According to ML-r2SCAN and r2SCAN+rVV10, ordered Hg0.5Cd0.5Te (space group Pbcn) has a static k value of 13.8.
According to ML-DFT (r2SCAN), La3NS3 (space group Pnma) has a static k value of 20.1.
According to ML-r2SCAN0, Rb2Ra2TeO6 (space group C2/c) has a static k value of 12.1.
According to ML-DFT (r2SCAN), CsKCaI3Br (space group P-1) has a static k value of 6.41.
According to ML-DFT (r2SCAN), La3AuTiS7 (space group P63) has a static k value of 20.5.
At the ML-r2SCAN+U and HSE06 level, YRhWO6 (space group Pna2_1) shows a static k value of 18.4.
According to ML-r2SCAN and HSE06, SrMnWO6 (space group P2_1/m) has a static k value of 15.8.
According to ML-DFT (r2SCAN), MgScGaO4 (space group R3m) has a static k value of 12.4.
At the ML-DFT (r2SCAN) level, Cs2Sr2BiAsO6 (space group P2_1) shows a static k value of 9.4.
According to ML-r2SCAN+U and HSE06, ZnGaFeNiO6 (space group Imma) has a static k value of 13.9.
At the ML-r2SCAN+rVV10 level, ordered Mg0.75Hg0.25Te (space group P-43m) shows a static k value of 9.9.
According to ML-r2SCAN and HSE06, Y3MnGaS7 (space group P6_3) has a static k value of 16.2.
According to ML-r2SCAN+U and HSE06, Ca8Al14Co3P3O41 (space group R3) has a static k value of 9.4.
At the ML-hybrid DFT (HSE06) level, V4Si2O9 (space group Pnnm) shows a static k value of 9.7.
At the ML-DFT (r2SCAN) level, NaBa2ReO6 (space group Cm) shows a static k value of 19.5.
According to ML-DFT (r2SCAN), YZrO3 (space group C2) has a static k value of 20.9.